Surrogate-model predictions

At the surrogate HSE06 level, interstitial Fe next to interstitial H in 4H-SiC (space group P63mc) shows a binding energy (positive if they attract) (Fermi level at mid-gap) of 0.93 eV.

According to ML-predicted HSE06, a defect pair of Cd on the Hf site and Sr on the Hf site in monoclinic HfO₂ (space group P2₁/c) has a binding energy (positive if they attract) (Cd_Hf(-1) + Sr_Hf(0) → Cd_Hf–Sr_Hf(-1)) of 1.19 eV.